Q: What does ML-HSE06 give for an oxygen-on-silicon antisite defect in orthorhombic inverse perovskite OSiSr<sub>3</sub> (remark: further charges may be stable)?
A: The transition level above valence band (+1/0) is 0.36 eV.

Q: What does ML-r2SCAN give for the Ba–Ta antisite pair in Ba<sub>2</sub>O<sub>7</sub>Ta<sub>2</sub> (space group Cmc2<sub>1</sub>) (charge: 0)?
A: The energy to exchange two nearby atoms is 4.86 eV.